Estimated by a model fitted to DFT

Fm-3m ScSb(100) on P63/mcm Zr5Si3(10-10) was studied in ML-estimated r²SCAN+rVV10, where its work of interfacial separation equals 2.29 J/m2.
Cu2SnTe3(010) with an Ag2F(01-11) overlayer was studied in ML-estimated r²SCAN+rVV10, where its work of interfacial separation equals 0.83 J/m2.
CsICl2(10-11) with a LiPd(10-10) overlayer was studied in ML-estimated r²SCAN+rVV10 (remark: this method failed a lab check: work of separation), where its work of interfacial separation equals 1.89 J/m2.
Within ML-estimated r²SCAN+rVV10, P63/mmc Ti2AlN(10-10) on P63/mmc Tm(0001) is found to have a work of interfacial separation of 2.41 J/m2.
P63/mmc Na3Sb(0001) on R-3 La4Ti3O12(01-12) was studied in ML-estimated r²SCAN+rVV10, where its work of interfacial separation equals 1.34 J/m2.
Within ML-estimated r²SCAN+rVV10, SrZnO2(101) with a Fe2B(101) overlayer (remark: this method failed a lab check: work of separation) is found to have a work of interfacial separation of 1.29 J/m2.
Within ML-estimated r²SCAN+rVV10, Ti2InN(0001) with a NbRh3(111) overlayer is found to have a work of interfacial separation of 5.38 J/m2.
Cmc21 BaMgF4(010) on P-4m2 InGaP2(001) [zincblende (100)] was studied in ML-estimated r²SCAN+rVV10, where its work of interfacial separation equals 0.42 J/m2.
Within ML-estimated r²SCAN+rVV10, ZrS3(001) with a Hf3Ge(100) overlayer (remark: this method failed a lab check: work of separation) is found to have a work of interfacial separation of 2.61 J/m2.
Within ML-estimated r²SCAN+rVV10, P63/mmc Hf(0001) on P4/nmm TaMoN(001) is found to have a work of interfacial separation of 3.1 J/m2.
Within ML-estimated r²SCAN+rVV10, BaSnO3(110) with a SrS(100) overlayer is found to have a work of interfacial separation of 0.75 J/m2.
InTaO4(010) with a Ni2Si(101) overlayer was studied in ML-estimated r²SCAN+rVV10 (remark: this method failed a lab check: work of separation), where its work of interfacial separation equals 1.74 J/m2.